Machine-learning estimates for real and hypothetical materials.

Calculations on amorphous Si80Y12Ti8 oxide with ML-r²SCAN (remark: a learned potential made the glass) yield a formation energy E_f of -3.03 eV atom⁻¹.

With ML-r2SCAN with HSE06 band edges, we obtain for α-Ga₂O₃(0001) with a Eu overlayer (remark: this method failed a lab check) an electron barrier height of -0.03 eV.

With ML-r2SCAN+U, we obtain for Co(VO)2(PO4)2·4H2O (P-1) a compression modulus of 59 GPa.

With ML-HSEsol, we obtain for Ga₂InAs₃ (C2) an ε_s of 13.7.

Calculations on CdGe₂I₆ (P-31m) with ML-r2SCAN+rVV10, without spin-orbit coupling, over all directions yield an electron effective mass m* of 0.45 m0.

Calculations on the (321) facet of LaRhGe₃ (Pm-3n) with ML-r²SCAN yield a surface energy of 0.97 J/m2.

With ML-r2SCAN+rVV10, we obtain for Pd₂Cu₃ (Immm) a compression modulus of 181 GPa.

Calculations on Pm-3m LuMg(100) on R-3m RbHoS2(10-14) with ML-r2SCAN+rVV10 with HSE06 band edges (remark: this method failed a lab check; 4f levels left out) yield an electron barrier height of 0.22 eV.

Calculations on amorphous Ti79Ga15Si6 oxynitride with 39% N with ML-r²SCAN (remark: a learned potential made the glass) yield a static k value of 29.5.

With ML-r2SCAN+U, we obtain for SrNdMg₂O₅ (P4/mmm) a compression modulus of 129 GPa.

Calculations on ML WS₂ in contact with Mg(10-10) with ML-r2SCAN+rVV10 with HSE06 band edges (remark: this method failed a lab check) yield an electron barrier height of 0.39 eV.

With ML-r2SCAN+rVV10, we obtain for K₅Na₂Th₂Sb₅ (P312) a compression modulus of 24.3 GPa.

With ML-r2SCAN with HSE06's shift, we obtain for amorphous germanium-antimony-selenium (18 at.% Ge, 25 at.% Sb and 57 at.% Se) (remark: a learned potential made the glass; this method failed a lab check) a predicted optical band gap E_g from the Tauc plot of 1.23 eV.

Calculations on Sc2SiSn3Rh6 (P6/mmm) with ML-r²SCAN yield a Drude plasma energy ħΩ_p of 4.26 eV.

Calculations on the Fm-3m MgS(100)/F-43m InP(110) interface with ML-r2SCAN+rVV10 (remark: this method failed a lab check) yield an interface separation energy of 0.37 J/m2.

With ML-r²SCAN, we obtain for the (010) facet of ScNpO₄(OH)₂ (P-1) (from the bulk band edges) an ionization potential of 6.86 eV.

With ML-RPBE, we obtain for the (001) surface of Ca2Y8U2C15 (P2/m) a RPBE ΔE_ads(*N) of -0.95 eV.

Calculations on a Sc-for-Na substitution in NaPaO$_{3}$ (R3c) with an ML model of the study of a defect (r2SCAN, against HSE06's band edges, with one trapped carrier's self-interaction removed) (remark: further charges may be stable) yield a mid-gap defect formation energy in the most favourable chemical-potential limit of -1.35 eV.

With ML-DD-RSH-CAM, we obtain for substitutional vanadium on the calcium site in Ca₂AgGaS₄ (Fmm2) (remark: further charges may be stable) an ε(+1/0) − E_v of 0.80 eV.

Calculations on an a-AlN/InAs gate stack with ML-r2SCAN with hybrid band edges (remark: a learned potential made the glass; this method failed a lab check) yield a ΔE_c (AlN relative to InAs) of 2.38 eV.

Calculations on amorphous gallium-arsenic-selenium (7 at.% Ga, 51 at.% As and 42 at.% Se) with ML-HSE06 (remark: a learned potential made the glass) yield a predicted gap without tail states of 1.94 eV.

Calculations on In₂PaZr₂S₆ (C2/m) with ML-r2SCAN+rVV10 yield a predicted E_g of 0.00 eV.

With ML-r²SCAN, we obtain for Y3HfCo18Sn6 (P-6m2) a ρ(300 K) of 83 μΩ-cm.

Calculations on Ce₂CuSn₃Pt₄ (Pm) with ML-r²SCAN yield a predicted E_g of 0.00 eV.